# ML estimates for possibly hypothetical materials (not first-principles results)

Calculations on Tl4InSe2 (space group Cmcm) with ML-r²SCAN+rVV10 yield a heat of formation of -0.3 eV atom⁻¹.